Estimates for ideal, clean interfaces

According to ML-r2SCAN+rVV10, F-43m BN(100) on C2/m AlNbO4(20-1) has a work of separation W_sep of 1.77 J m⁻².
According to ML-r2SCAN+rVV10, ZnSiAs₂(110) grown on ScF₃(110) has a work of separation W_sep of 0.82 J m⁻².
According to ML-r2SCAN+rVV10, Nb₃Pt(111) grown on cubic ZrO₂(111) (remark: this method failed a lab check: work of separation) has a work of separation W_sep of 2.15 J m⁻².
At the ML-r2SCAN+rVV10 level, Re(0001) on ZrO2(001) (tetragonal zirconia structure) (remark: this method failed a lab check: a work of adhesion's change between two substrates) shows a work of separation W_sep of 1.51 J m⁻².
At the ML-r2SCAN+rVV10 level, P63/mmc Ru(10-11) on P-3m1 BaMg2Bi2(0001) (remark: this method failed a lab check: work of separation) shows a work of separation W_sep of 2.31 J m⁻².
At the ML-r2SCAN+rVV10 level, RuAs₂(010) grown on FeAs₂(010) shows a work of separation W_sep of 3.39 J m⁻².
According to ML-r2SCAN+rVV10, Pd₂B(010) grown on Ti(101̄0) has a work of separation W_sep of 4.18 J m⁻².
According to ML-r2SCAN+rVV10, TaB₂(0001) grown on ZrMo₂(111) has a work of separation W_sep of 6.6 J m⁻².
At the ML-r2SCAN+rVV10 level, PtTe₂(0001) grown on RbHoSe₂(112̄0) (remark: this method failed a lab check: work of separation) shows a work of separation W_sep of 0.43 J m⁻².
At the ML-r2SCAN+rVV10 level, FePt(101) grown on Co₂MnSi(111) shows a work of separation W_sep of 3.91 J m⁻².
According to ML-r2SCAN+rVV10, FeSi(100) grown on Cu₂CdSiTe₄(001) has a work of separation W_sep of 1.79 J m⁻².
At the ML-r2SCAN+rVV10 level, Hf(0001) grown on NiSb(101̄1) shows a work of separation W_sep of 3.49 J m⁻².